Machine-learning estimates, not calculations

formula; space group; system; theory; result
cubic InP; F-43m; substitutional gallium on the phosphorus sublattice next to manganese on the indium site; ML-HSE06; fixed-charge binding energy for Ga_P(+1) + Mn_In(-1) → Ga_P–Mn_In(0) 1.16 eV
α-Al2O3; -; extra Cu atom between lattice sites directly beside C at a site normally held by Al; surrogate HSE06; neutral-state association energy 5.49 eV
wurtzite AlN; -; first-neighbour pair formed by N at an interstitial site and H at an interstitial site; surrogate HSE06; energy released by the reaction H_i(-1) + N_i(-1) → H_i–N_i(-2) 0.43 eV
4H-SiC; -; Mg_Si-N_i pair; estimated HSE06; stabilization energy of the pair in Mg_Si(-2) + N_i(0) → Mg_Si–N_i(-2) 0.53 eV
β-Si3N4; -; nearest-neighbor pair of a silicon interstitial and beryllium on the silicon site; estimated HSE06; association energy for Be_Si(0) + Si_i(+2) → Be_Si–Si_i(+2) 4.01 eV
ZB GaAs; -; nearest-neighbour configuration of a single Ga vacancy and a single Se atom replacing As; estimated HSE06; binding energy when E_F lies at mid-gap 1.39 eV
diamond cubic Si; Fd-3m; Au_Si-Zn_Si pair; ML-predicted HSE06; binding energy when E_F lies at the valence band's top 1.62 eV
bixbyite In2O3; -; magnesium at an indium site paired with interstitial chlorine; ML-predicted HSE06; E_B (neutral) 2.76 eV